GaY2V2Se8 (space group Imm2, no. 44); ML-hybrid DFT (HSE06); estimated Eg: 0.8 eV
Ba4CaSnNb2O12 (space group R-3m); ML-hybrid DFT (HSE06); estimated Eg: 4.8 eV